Machine-learning estimates for possibly hypothetical materials (not calculations).

Formula, Functional, Remark, Work of separation [J/m²]
film of CoAl(110) on rock salt-structured KCl(001), ML-r²SCAN+rVV10, this method failed a lab check, 0.30